| compound | functional | remark | n-type barrier height [eV] |
|---|---|---|---|
| boron phosphide (001) contacted by TiIr | ML-r2SCAN with HSE06 band edges | this method failed a lab check | 1.00 |
| 6H-SiC(000-1) contacted by PtSn | ML-r2SCAN with HSE06 band edges | this method failed a lab check | 0.99 |
| AuGa2 on ZnO(000-1) | ML-r2SCAN with HSE06 band edges | this method failed a lab check | 0.01 |
| zinc oxide (0001) contacted by erbium arsenide | ML-r2SCAN with HSE06 band edges | this method failed a lab check; 4f levels left out | -0.68 |
| zinc telluride (110) contacted by rhodium monoarsenide | ML-r2SCAN with HSE06 band edges | this method failed a lab check | 1.22 |
| InAlAs₂(001) contacted by ScCu | ML-r2SCAN with HSE06 band edges | this method failed a lab check | 0.26 |
| boron arsenide (110) contacted by Pd₂B | ML-r2SCAN with HSE06 band edges | this method failed a lab check | 1.43 |
| silicon(111) contacted by Fe₂CuGe₂ | ML-r2SCAN with HSE06 band edges | this method failed a lab check | 0.44 |
| HfZn2 on Ge(001) | ML-r2SCAN with HSE06 band edges | this method failed a lab check | 0.45 |
| zinc telluride (110) contacted by copper monotelluride | ML-r2SCAN with HSE06 band edges | this method failed a lab check | 1.45 |
| 4H-SiC(0001) contacted by dimolybdenum nitride | ML-r2SCAN with HSE06 band edges | this method failed a lab check | 1.46 |
| ZrRu2 on Ge(001) | ML-r2SCAN with HSE06 band edges | this method failed a lab check | 0.45 |
| 6H-SiC(0001) contacted by Mo₃Os | ML-r2SCAN with HSE06 band edges | this method failed a lab check | 0.93 |
| H-terminated diamond(111) contacted by NbCrN | ML-r2SCAN with HSE06 band edges | this method failed a lab check | 4.40 |
| Cd₂SeTe(001) contacted by Sc₃CoC₄ | ML-r2SCAN with HSE06 band edges | this method failed a lab check | -0.18 |
| cadmium selenide (10-10) contacted by Sc₃CoC₄ | ML-r2SCAN with HSE06 band edges | this method failed a lab check | -0.26 |